Estimates from a network trained on simulations for materials that may not exist (not first-principles results).

[ML-r2SCAN] Ba2MgS3 in Pnma, (001) surface: ionization energy = 4.63 eV
[ML-r2SCAN] BaBi3 in C2/m: estimated electronic band gap = 0.00 eV
[ML-r2SCAN] InAlP2 (001)–NbCrN interface: energy per unit interface area = 0.26 J/m²
[ML-r²SCAN+rVV10] InP7(1 0 0) surface in Pbcm: E_surf = 0.26 J/m²
[ML-r2SCAN] GeSiF6 in Fm-3m, (100) surface, from the bulk band edges: ionization energy = 8.58 eV
[ML-r2SCAN] Mg3TaGaTe2 in P-3m1, (10-14) surface: E_surf = 0.41 J/m²
[ML-r2SCAN] CsNi4N5 in C2/c: estimated electronic band gap = 0.00 eV
[ML-r²SCAN+rVV10] Rb2KPaTe4 in P2/m: effective mass of holes = 1.38 mₑ
[ML-r2SCAN] ZnAg4Sn2Au9 in Amm2: G = 19.5 GPa
[ML-r2SCAN] a-SiO2 covered by Si3Mn (remark: a learned potential made the glass): unrelaxed work of adhesion = 0.48 J/m²
[ML-r²SCAN with HSE06's shift] amorphous Si47Te40S13 (remark: a learned potential made the glass; this method failed a lab check): estimated optical gap E_opt from Tauc extrapolation = 1.32 eV
[ML-r²SCAN+rVV10 with HSE06 band edges] N in Cmce, interstitial nitrogen (N_i), defect formation energy minimized over growth conditions (remark: further charges may be stable): formation energy (EF = Eg/2) = 3.25 eV